Estimates for ideal, clean interfaces

We ran ML-predicted r2SCAN+rVV10 on Pa-3 PdSb2(110) on P21/c Pt5Se4(001) and found that its ideal work of separation is 1.4 J/m^2.
When P63/mmc C(0001) on P-3m1 BaMg2Sb2(0001) is calculated with ML-predicted r2SCAN+rVV10 (remark: this method failed a lab check: work of separation), the ideal work of separation is 0.3 J/m^2.
We ran ML-predicted r2SCAN+rVV10 on the L12 Ni3Si (110)/trirutile MgSb2O6 (101) interface (remark: this method failed a lab check: work of separation) and found that its ideal work of separation is 2 J/m^2.
We ran ML-predicted r2SCAN+rVV10 on the cubic CoGa (110)/α-Ti3AlC2 (0001) interface and found that its ideal work of separation is 4.5 J/m^2.